Surrogate-model predictions

{"formula": "monoclinic HfO2", "case": "Na on Hf's site next to Ta on Hf's site", "xc": "estimated HSE06", "binding energy (attraction positive) for Na_Hf(-3) + Ta_Hf(+1) → Na_Hf–Ta_Hf(-2) [eV]": 0.92}
{"formula": "silicon", "case": "nearest-neighbor pair of a Li atom at an interstitial site and N replacing a Si atom", "xc": "surrogate HSE06", "binding energy with pair and constituents neutral [eV]": 1.45}
{"formula": "wurtzite GaN", "sg": "P63mc", "case": "nearest-neighbor pair of tungsten on the gallium site and a strontium atom occupying a gallium site", "xc": "ML-HSE06", "binding energy (positive if they attract) (between neutral defects) [eV]": 2.96}
{"formula": "HfZrO4", "sg": "Pc", "case": "1NN complex of one H atom in an interstitial position with interstitial Fe, an ordered alloy", "xc": "ML-HSE06", "complex binding energy for total charge +1 [eV]": 0.25}
{"formula": "3C-SiC", "case": "Be_Si-O_C pair", "xc": "ML-HSE06", "pair binding energy (Be_Si(-1) + O_C(+2) → Be_Si–O_C(+1)) [eV]": 2.27}
{"formula": "α-Al2O3", "sg": "R-3c", "case": "F_i interstitial beside Zn on the Al site", "xc": "surrogate HSE06", "defect-pair binding energy for Zn_Al(0) + F_i(+1) → Zn_Al–F_i(+1) [eV]": 0.46}
{"formula": "beta-Ga2O3", "case": "Ca_Ga-V_O complex", "xc": "ML-HSE06", "binding energy evaluated at mid-gap [eV]": 1.34}
{"formula": "bixbyite In2O3", "sg": "Ia-3", "case": "single Ti atom replacing In paired with Nb at a site normally held by In at nearest-neighbour distance", "xc": "ML-HSE06", "equilibrium binding energy at mid-gap [eV]": -0.5}